# Machine-learning estimates for possibly hypothetical materials (not simulated directly)

Task: estimate the ML-r2SCAN+rVV10 result for Sr(111)/Pd2Si(11−21) (remark: this method failed a lab check).
Answer: interfacial work of separation 2.2 J m-2

Task: estimate the ML-r2SCAN+rVV10 result for Cd(0001)/α-silicon nitride-structured Si3N4(10−10) (remark: this method failed a lab check).
Answer: interfacial work of separation 1.3 J m-2

Task: estimate the ML-r2SCAN+rVV10 result for Pb(111)/anatase-structured TiO2(101) (remark: this method failed a lab check).
Answer: interfacial work of separation 0.4 J m-2

Q: What does ML-r2SCAN+rVV10 give for Re(0001)/Sn-terminated CaSnO3(010) (remark: this method failed a lab check)?
A: The interfacial work of separation is 2.5 J m-2.

Q: What does ML-r2SCAN+rVV10 give for Al3Sc(111)/BaO(110) (remark: this method failed a lab check)?
A: The interfacial work of separation is 1.4 J m-2.

Task: estimate the ML-r2SCAN+rVV10 result for Cr(110)/Mo-terminated Mo2B(001) (remark: this method failed a lab check).
Answer: interfacial work of separation 4.9 J m-2

Q: What does ML-r2SCAN+rVV10 give for Co(0001)/MoN(0001) (remark: this method failed a lab check)?
A: The interfacial work of separation is 3.5 J m-2.

Task: estimate the ML-r2SCAN+rVV10 result for Co(0001)/LaInO3(010) (remark: this method failed a lab check).
Answer: interfacial work of separation 2.4 J m-2

Task: estimate the ML-r2SCAN+rVV10 result for Ru(0001) on WSi2(101) (molybdenum disilicide structure) (remark: this method failed a lab check).
Answer: interfacial work of separation 4.7 J m-2

Q: What does ML-r2SCAN+rVV10 give for Re(0001)/BaSO4(001) (remark: this method failed a lab check)?
A: The interfacial work of separation is 0.6 J m-2.

Q: What does ML-r2SCAN+rVV10 give for TiAl(101)/CoSi(001) (remark: this method failed a lab check)?
A: The interfacial work of separation is 3.7 J m-2.

Q: What does ML-r2SCAN+rVV10 give for Nb(110)/diamond-structured C(111) (remark: this method failed a lab check)?
A: The interfacial work of separation is 2.9 J m-2.

Task: estimate the ML-r2SCAN+rVV10 result for Pb(001)/CaZrO3(001) (remark: this method failed a lab check).
Answer: interfacial work of separation 0.5 J m-2

Q: What does ML-r2SCAN+rVV10 give for W(110)/corundum-structured Ga2O3(11−20) (remark: this method failed a lab check)?
A: The interfacial work of separation is 2.7 J m-2.

Task: estimate the ML-r2SCAN+rVV10 result for Nb(110)/MgO(001) (remark: this method failed a lab check).
Answer: interfacial work of separation 0.9 J m-2

Q: What does ML-r2SCAN+rVV10 give for Pb(001)/Pt2Si(101) (remark: this method failed a lab check)?
A: The interfacial work of separation is 1.7 J m-2.

Q: What does ML-r2SCAN+rVV10 give for CuAu(101)/Mo-terminated Mo3Si(110) (remark: this method failed a lab check)?
A: The interfacial work of separation is 3.5 J m-2.

Task: estimate the ML-r2SCAN+rVV10 result for Nb(110)/YF3(111) (remark: this method failed a lab check).
Answer: interfacial work of separation 1.0 J m-2

Task: estimate the ML-r2SCAN+rVV10 result for CoAl(110)/C-terminated MoC(0001) (remark: this method failed a lab check).
Answer: interfacial work of separation 5.7 J m-2

Q: What does ML-r2SCAN+rVV10 give for Tl(0001)/Co-terminated CoSi(111) (remark: this method failed a lab check)?
A: The interfacial work of separation is 1.6 J m-2.

Task: estimate the ML-r2SCAN+rVV10 result for Tl(0001)/BeAl2O4(101) (remark: this method failed a lab check).
Answer: interfacial work of separation 0.6 J m-2

Task: estimate the ML-r2SCAN+rVV10 result for Pb(111) on CaMoO4(001) (scheelite structure) (remark: this method failed a lab check).
Answer: interfacial work of separation 0.3 J m-2

Task: estimate the ML-r2SCAN+rVV10 result for Zn(0001) on MoB2(10−14) (rhombohedral MoB2 structure) (remark: this method failed a lab check).
Answer: interfacial work of separation 2.1 J m-2

Task: estimate the ML-r2SCAN+rVV10 result for Ru(0001)/rutile-structured TiO2(100) (remark: this method failed a lab check).
Answer: interfacial work of separation 1.3 J m-2

Task: estimate the ML-r2SCAN+rVV10 result for Ni(111)/Sn-terminated Zr2SnC(0001) (remark: this method failed a lab check).
Answer: interfacial work of separation 3.3 J m-2

Q: What does ML-r2SCAN+rVV10 give for Tl(0001)/KBr(001) (remark: this method failed a lab check)?
A: The interfacial work of separation is 0.3 J m-2.

Q: What does ML-r2SCAN+rVV10 give for Fe(110) on HfC(001) (rock salt structure) (remark: this method failed a lab check)?
A: The interfacial work of separation is 3.2 J m-2.

Q: What does ML-r2SCAN+rVV10 give for Tl(0001)/PbWO4(101) (remark: this method failed a lab check)?
A: The interfacial work of separation is 0.4 J m-2.

Q: What does ML-r2SCAN+rVV10 give for Re(0001)/TiN(001) (remark: this method failed a lab check)?
A: The interfacial work of separation is 2.8 J m-2.

Task: estimate the ML-r2SCAN+rVV10 result for Ce(001)/CaWO4(001) (remark: this method failed a lab check).
Answer: interfacial work of separation 1.6 J m-2

Q: What does ML-r2SCAN+rVV10 give for Cu(111)/C54-structured TiSi2(111) (remark: this method failed a lab check)?
A: The interfacial work of separation is 2.8 J m-2.

Q: What does ML-r2SCAN+rVV10 give for Cr(110)/YB6(111) (remark: this method failed a lab check)?
A: The interfacial work of separation is 3.2 J m-2.